ML-r2SCAN+rVV10 gives La2GeS in P4/mmm, No. 123 an atomization energy per atom of 5.63 eV atom⁻¹.

ML-r²SCAN predicts that LaReF6 in P3 has an atomization energy per atom of 5.46 eV atom⁻¹.

ML-r²SCAN predicts that Ba2LiO2(ScO3) in P2/m, No. 10 has an atomization energy per atom of 5.39 eV atom⁻¹.

ML-r²SCAN predicts that Pb3S5 in P-6, No. 174 has an atomization energy per atom of 3.19 eV atom⁻¹.

ML-r²SCAN predicts that CuTi3S6 in R-3, No. 148 has an atomization energy per atom of 4.96 eV atom⁻¹.

ML-r2SCAN+rVV10 predicts that Rb5K4Pt2C4I5 in C2/m, No. 12 has an atomization energy per atom of 3.76 eV atom⁻¹.

ML-r²SCAN gives GdMn4Al8 in I4/mmm, No. 139 an atomization energy per atom of 3.88 eV atom⁻¹.

ML-r²SCAN predicts that V2Re5Mo in Pbam, No. 55 has an atomization energy per atom of 6.95 eV atom⁻¹.

ML-r²SCAN predicts that RhZnGa4 in P4/mmm, No. 123 has an atomization energy per atom of 3.31 eV atom⁻¹.

ML-r²SCAN gives Sr4Ge2Te5 in P-3m1, No. 164 an atomization energy per atom of 3.76 eV atom⁻¹.

ML-r²SCAN predicts that Co3Ga in Pm-3n has an atomization energy per atom of 4.28 eV atom⁻¹.

ML-r²SCAN gives PaHfCIr3 in P6_3mc, No. 186 an atomization energy per atom of 7.67 eV atom⁻¹.

ML-r²SCAN gives Te4MoSi3 in I4/mcm, No. 140 an atomization energy per atom of 3.54 eV atom⁻¹.

ML-r²SCAN gives Tl4LaNp3O12 in Im-3m, No. 229 an atomization energy per atom of 5.47 eV atom⁻¹.

ML-r²SCAN predicts that Hf10ZnGe13P2 in R-3m has an atomization energy per atom of 5.35 eV atom⁻¹.

ML-r²SCAN gives Pt8InTi2 in C2/m, No. 12 an atomization energy per atom of 5.93 eV atom⁻¹.

ML-r2SCAN+rVV10 gives K3HSeI2 in P2_1/m, No. 11 an atomization energy per atom of 2.78 eV atom⁻¹.

ML-r²SCAN predicts that Ca2LaIr4Ge3 in P-4m2, No. 115 has an atomization energy per atom of 5.58 eV atom⁻¹.

ML-r²SCAN gives Zr2MoCO in P4/nmm, No. 129 an atomization energy per atom of 7.11 eV atom⁻¹.

ML-r²SCAN predicts that ZrCo4In3 in P4/mmm, No. 123 has an atomization energy per atom of 4.02 eV atom⁻¹.

ML-r²SCAN predicts that Sr5Ca3Ni3Sn2Au4 in Pnma, No. 62 has an atomization energy per atom of 3.45 eV atom⁻¹.

ML-r²SCAN gives Al8Cr3GaAg4 in Pmmm, No. 47 an atomization energy per atom of 3.37 eV atom⁻¹.

ML-r²SCAN predicts that La5(O2)(PO4)3 in P6_3/m, No. 176 has an atomization energy per atom of 6.60 eV atom⁻¹.

ML-r²SCAN gives Sc2TaV3O12 in Cmm2, No. 35 an atomization energy per atom of 6.62 eV atom⁻¹.

ML-r2SCAN+rVV10 predicts that Pb3SnAs4 in Pm-3m, No. 221 has an atomization energy per atom of 3.04 eV atom⁻¹.

ML-r²SCAN predicts that ZrNi5 in Cmmm has an atomization energy per atom of 5.07 eV atom⁻¹.

ML-r2SCAN+rVV10 predicts that LaSc3Se6 in P2_1/m, No. 11 has an atomization energy per atom of 5.37 eV atom⁻¹.

ML-r²SCAN gives Ru3Ge in P2_1, No. 4 an atomization energy per atom of 5.77 eV atom⁻¹.

ML-r²SCAN predicts that InRuSe in P2_1/c, No. 14 has an atomization energy per atom of 4.03 eV atom⁻¹.

ML-r²SCAN gives SnGe2Pt3Pb3O18 in F-43m, No. 216 an atomization energy per atom of 4.36 eV atom⁻¹.

ML-r²SCAN predicts that Cu8Ag2Ir3Pt3 in Pm has an atomization energy per atom of 4.74 eV atom⁻¹.

ML-r²SCAN gives MgAuPt in Imm2, No. 44 an atomization energy per atom of 4.21 eV atom⁻¹.